Surrogate-model predictions

Compound & Method & Work of separation [J/m²] \\
\hline
film of PaN(111) [Fm-3m] on YbHg(111) [Pm-3m] & ML-predicted r2SCAN+rVV10 & 2.22 \\